| crystal | symmetry | method | remark | result |
|---|---|---|---|---|
| amorphous Nb67Zr24P9 oxide | - | ML-r²SCAN with HSE06's shift | a learned potential made the glass; this method failed a lab check | predicted Tauc-plot optical bandgap 4.3 eV |
| Al4GaNi2 | R-3m | ML-PBEsol | - | intrinsic resistivity at 300 K 6 μΩ·cm |